Estimated by a model fitted to DFT

Within ML-predicted HSE06, a complex of a fluorine dopant on an arsenic site and a sodium dopant on a gallium site (F_As–Na_Ga) in zincblende GaAs in No. 216 is found to have a binding energy for Fermi level at the valence band maximum (isolated defects minus complex) of 2.16 eV.
A complex of a phosphorus dopant on a tin site and interstitial cobalt (P_Sn–Co_i) in alpha-SnO was studied in ML-estimated HSE06, where its binding energy for P_Sn⁺¹ + Co_i⁺¹ + e⁻ -> (P_Sn-Co_i)⁺¹ (isolated defects minus complex) equals 1.01 eV.
A complex of a molybdenum dopant on a germanium site and a zinc dopant on a germanium site (Mo_Ge–Zn_Ge) in α-quartz GeO2 was studied in ML-estimated HSE06, where its binding energy for neutral pair from neutral constituents (isolated defects minus complex) equals 4.61 eV.
Within ML-estimated HSE06, a complex of a gallium dopant on a calcium site and a calcium-site vacancy (Ga_Ca–V_Ca) in cubic CaF2 is found to have a binding energy for neutral pair from neutral constituents (isolated defects minus complex) of 6.52 eV.
A complex of a beryllium dopant on a hafnium site and a zirconium-site vacancy (Be_Hf–V_Zr) in HfZrO4 in No. 7 (ordered alloy phase) was studied in ML-HSE06, where its binding energy for Be_Hf⁰ + V_Zr⁰ -> (Be_Hf-V_Zr)⁰ (isolated defects minus complex) equals 1.71 eV.
Within surrogate HSE06, a complex of a sulfur dopant on an oxygen site and interstitial vanadium in monoclinic ZrO2 is found to have a binding energy for Fermi level at the host's own trapped hole's level (isolated defects minus complex) of -3.19 eV.
Within ML-estimated HSE06, Mg on In's site next to interstitial F in zinc-blende InP in F-43m is found to have a binding energy for Fermi level in the middle of the gap (isolated defects minus complex) of 0.12 eV.
Within ML-HSE06, W on Hf's site next to interstitial H in HfO2 in Pca21 is found to have a binding energy for W_Hf⁺¹ + H_i⁻¹ -> (W_Hf-H_i)⁰ (isolated defects minus complex) of 1.01 eV.